crystal & space group & functional & absolute value of the hydrostatic piezoelectric modulus dh [pC/N] \\
\hline
MnTiO4 & I41md & ML-DFT (r2SCAN) & 0.45 \\
Sr2NpMoO6 & Pc & ML-r²SCAN+U and HSE06 & 0.98 \\
ordered Mg0.5Zn0.5Ag2GeS4 & I-42m & ML-DFT (r2SCAN) & 0.00 \\
RbGaTeS & Cc & ML-r²SCAN+rVV10 and r²SCAN & 2.59 \\
Ag2BeTiTe4 & I-4 & ML-r²SCAN+rVV10 and r²SCAN & 0.04 \\
AgMg2BiS4 & I-42m & ML-DFT (r2SCAN) & 0.29 \\
La5Am3O12 & I212121 & ML-DFT (r2SCAN) & 0.10 \\
K3SbS3 & P213 & ML-DFT (r2SCAN) & 0.00 \\
Ca3ScAlSb4 & R3c & ML-r²SCAN+rVV10 and r²SCAN & 8.30 \\
Al2SbAs & I-42d & ML-r²SCAN+rVV10 and r²SCAN & 0.00 \\
huntite CaMg3(CO3)4 & - & ML-r²SCAN+U and HSE06 & 0.14 \\
La15Fe3B2O30 & P21 & ML-r²SCAN+U and HSE06 & 2.30 \\
Sr3GaNiW3O14 & P1 & ML-r²SCAN+U and HSE06 & 1.49 \\
Be3TeSeBr2 & P3 & ML-r²SCAN+rVV10 and r²SCAN & 1.41 \\
Rb3SbO3 & P213 & ML-DFT (r2SCAN) & 0.00 \\
ordered AgBTe0.5Se1.5 & C2 & ML-r²SCAN+rVV10 and r²SCAN & 1.24 \\
SrYAl3O7 & Cmm2 & ML-DFT (r2SCAN) & 1.24 \\
Ga5P3Se2S & Pmm2 & ML-DFT (r2SCAN) & 0.80 \\
SrNa2GeS4 & I222 & ML-r²SCAN+rVV10 and r²SCAN & 0.00 \\
Na3PS3 & P213 & ML-DFT (r2SCAN) & 0.06 \\
RbInHfO4 & Pm & ML-DFT (r2SCAN) & 2.21 \\
ZnGaTeS & Cc & ML-DFT (r2SCAN) & 1.48 \\
ZnInGaTe2Se2 & P1 & ML-r²SCAN+rVV10 and r²SCAN & 0.67 \\
Sr3Ti2Ni2Sn2O13 & P43212 & ML-r²SCAN+U and PBEsol+U & 0.23 \\